Neural-network predictions for known or invented materials:

a-Sn0.8Ti0.2O2 deposited on 4H-SiC by ML-r2SCAN with hybrid band edges (remark: a learned potential made the glass; this method failed a lab check) -> conduction band offset Ec(Sn0.8Ti0.2O2) − Ec(4H-SiC) -1.5 eV
amorphous Si0.8Al0.2O1.9 on Ga2AsP by ML-r2SCAN with hybrid band edges (remark: a learned potential made the glass; this method failed a lab check) -> conduction band offset Ec(Si0.8Al0.2O1.9) − Ec(Ga2AsP) 3.4 eV
a-B2O3 deposited on GaAs by ML-r2SCAN with hybrid band edges (remark: a learned potential made the glass; this method failed a lab check) -> conduction band offset Ec(B2O3) − Ec(GaAs) 4.2 eV
a-Y0.6Si0.4O1.7 deposited on Ge by ML-r2SCAN with hybrid band edges (remark: a learned potential made the glass; this method failed a lab check) -> conduction band offset Ec(Y0.6Si0.4O1.7) − Ec(Ge) 3.2 eV
a-Sn0.9Sr0.1O1.9 deposited on GaN by ML-r2SCAN with hybrid band edges (remark: a learned potential made the glass; this method failed a lab check) -> conduction band offset Ec(Sn0.9Sr0.1O1.9) − Ec(GaN) -1.0 eV
amorphous Hf0.7Ga0.3O1.85 on monolayer WS2 by ML-r2SCAN with hybrid band edges (remark: a learned potential made the glass; this method failed a lab check) -> conduction band offset Ec(Hf0.7Ga0.3O1.85) − Ec(WS2) 1.5 eV
a-TaLaO4 deposited on ML MoS2 by ML-r2SCAN with hybrid band edges (remark: a learned potential made the glass; this method failed a lab check) -> conduction band offset Ec(TaLaO4) − Ec(MoS2) 2.8 eV
a-Ti0.6Er0.4O1.31N0.33 deposited on GaN by ML-r2SCAN with hybrid band edges (remark: a learned potential made the glass; this method failed a lab check; 4f levels left out) -> conduction band offset Ec(Ti0.6Er0.4O1.31N0.33) − Ec(GaN) 0.6 eV
a-Si0.6Ge0.4O1.8 deposited on Ga2AsP by ML-r2SCAN with hybrid band edges (remark: a learned potential made the glass; this method failed a lab check) -> conduction band offset Ec(Si0.6Ge0.4O1.8) − Ec(Ga2AsP) 2.1 eV
a-Be0.6Ta0.4O1.6 deposited on ML MoS2 by ML-r2SCAN with hybrid band edges (remark: a learned potential made the glass; this method failed a lab check) -> conduction band offset Ec(Be0.6Ta0.4O1.6) − Ec(MoS2) 1.9 eV
a-Zr0.7Hf0.3O1.71N0.19 deposited on 4H-SiC by ML-r2SCAN with hybrid band edges (remark: a learned potential made the glass; this method failed a lab check) -> conduction band offset Ec(Zr0.7Hf0.3O1.71N0.19) − Ec(4H-SiC) 0.2 eV
amorphous Ti0.6Si0.4O2 on monolayer MoS2 by ML-r2SCAN with hybrid band edges (remark: a learned potential made the glass; this method failed a lab check) -> conduction band offset Ec(Ti0.6Si0.4O2) − Ec(MoS2) 1.1 eV
a-Ba0.9La0.1O1.05 deposited on ML WSe2 by ML-r2SCAN with hybrid band edges (remark: a learned potential made the glass; this method failed a lab check) -> conduction band offset Ec(Ba0.9La0.1O1.05) − Ec(WSe2) 2.3 eV
a-Ta0.8Y0.2Se2.3 deposited on ML WS2 by ML-r2SCAN with hybrid band edges (remark: a learned potential made the glass; this method failed a lab check) -> conduction band offset Ec(Ta0.8Y0.2Se2.3) − Ec(WS2) 0.8 eV
a-Si0.6B0.4S1.8 deposited on InP by ML-r2SCAN with hybrid band edges (remark: a learned potential made the glass; this method failed a lab check) -> conduction band offset Ec(Si0.6B0.4S1.8) − Ec(InP) 2.8 eV
a-TbO0.91N0.39 deposited on 4H-SiC by ML-r2SCAN with hybrid band edges (remark: a learned potential made the glass; this method failed a lab check; 4f levels left out) -> conduction band offset Ec(Tb1O0.91N0.39) − Ec(4H-SiC) -0.5 eV
a-Dy0.6In0.4O1.5 deposited on Ge by ML-r2SCAN with hybrid band edges (remark: a learned potential made the glass; this method failed a lab check; 4f levels left out) -> conduction band offset Ec(Dy0.6In0.4O1.5) − Ec(Ge) 1.0 eV
a-Ge0.6B0.4O1.8 deposited on Si by ML-r2SCAN with hybrid band edges (remark: a learned potential made the glass; this method failed a lab check) -> conduction band offset Ec(Ge0.6B0.4O1.8) − Ec(Si) 1.6 eV
a-Si3N4 deposited on 4H-SiC by ML-r2SCAN with hybrid band edges (remark: a learned potential made the glass; this method failed a lab check) -> conduction band offset Ec(Si3N4) − Ec(4H-SiC) 1.4 eV
a-Dy0.9Si0.1O1.55 deposited on 4H-SiC by ML-r2SCAN with hybrid band edges (remark: a learned potential made the glass; this method failed a lab check; 4f levels left out) -> conduction band offset Ec(Dy0.9Si0.1O1.55) − Ec(4H-SiC) 0.2 eV
amorphous Ge2Nd2O7 on 4H-SiC by ML-r2SCAN with hybrid band edges (remark: a learned potential made the glass; this method failed a lab check; 4f levels left out) -> conduction band offset Ec(Ge2Nd2O7) − Ec(4H-SiC) 0.4 eV
a-Pr0.6Ge0.4O1.03N0.44 deposited on 4H-SiC by ML-r2SCAN with hybrid band edges (remark: a learned potential made the glass; this method failed a lab check; 4f levels left out) -> conduction band offset Ec(Pr0.6Ge0.4O1.03N0.44) − Ec(4H-SiC) 0.0 eV
amorphous Si0.6Ga0.4O1.8 on monolayer WS2 by ML-r2SCAN with hybrid band edges (remark: a learned potential made the glass; this method failed a lab check) -> conduction band offset Ec(Si0.6Ga0.4O1.8) − Ec(WS2) 1.1 eV
a-BeHfO3 deposited on GaAs by ML-r2SCAN with hybrid band edges (remark: a learned potential made the glass; this method failed a lab check) -> conduction band offset Ec(BeHfO3) − Ec(GaAs) 2.5 eV